Surrogate-model predictions

Fm-3m Au(110) on I4/mcm TiSb2(110)
functional: ML-estimated r2SCAN+rVV10
work of separation: 2.21 J/m²

P63/mmc NiSb(10-10) on Fm-3m YP(100)
functional: ML-estimated r2SCAN+rVV10
work of separation: 0.79 J/m²